ML estimates.

Within ML-BEEF-vdW, on RPBE's structures, the (150) surface of Ca3ZrO5 (space group I-4) is found to have an E_ads(Cl) from BEEF-vdW of -0.8 eV.
The (102) facet of chalcopyrite BeGeP₂ was studied in an ML model of the study of adsorption in HSE06 (starting from r²SCAN+rVV10's structures), where its Ead of H using HSE06 equals -0.7 eV.